Surrogate-model predictions for real and hypothetical materials.

ML-r²SCAN run on hexagonal Sn2Co3Y [P6/mmm], (10-11) surface plane finished: surface energy γ = 1.22 J/m²
ML-r2SCAN+rVV10 run on KLiU2S4 [Cmcm], (011) surface finished: surface energy γ = 0.73 J/m²
ML-r²SCAN run on CaNi5 [Cmcm], (100) surface finished: surface energy γ = 1.77 J/m²
ML-r2SCAN+rVV10 run on tetragonal MgSc4As4S [P4/nmm], (0 0 1) surface plane finished: surface energy γ = 0.72 J/m²
ML-r²SCAN run on rhombohedral chromium difluoride dioxide (CrO2F2) [R3c], (10-11) surface plane finished: surface energy γ = 0.10 J/m²
ML-r2SCAN+rVV10 run on ScTiB4 [P6/mmm], (10-10) surface finished: surface energy γ = 3.57 J/m²
ML-r²SCAN run on NdYB2N4 [C2], (101) surface finished: surface energy γ = 1.47 J/m²
ML-r²SCAN run on rhombohedral lithium indate (LiInO2) [R-3m], (10-17) surface plane finished: surface energy γ = 0.93 J/m²
ML-r²SCAN run on Cu2HgSiTe4 [Cmc21], (100) surface finished: surface energy γ = 0.26 J/m²
ML-r2SCAN+rVV10 run on NiTe [P3221], (01-11) surface finished: surface energy γ = 0.58 J/m²
ML-r2SCAN+rVV10 run on orthorhombic Sc4AsO2 [Pmc2_1], (0 1 0) surface plane finished: surface energy γ = 1.33 J/m²
ML-r²SCAN run on rhombohedral WSc2B6 [R-3m], (01-12) surface plane finished: surface energy γ = 2.94 J/m²
ML-r²SCAN run on monoclinic AlMg3 [C2/m], (0 0 1) surface plane finished: surface energy γ = 0.72 J/m²
ML-r²SCAN run on tetragonal LuNaGeTe4 [I-4], (1 0 1) surface plane finished: surface energy γ = 0.25 J/m²
ML-r²SCAN run on NaTaO3 [Pnma], (010) surface finished: surface energy γ = 1.01 J/m²
ML-r²SCAN run on rhombohedral TaLaN2 [R-3m], (01-15) surface plane finished: surface energy γ = 1.05 J/m²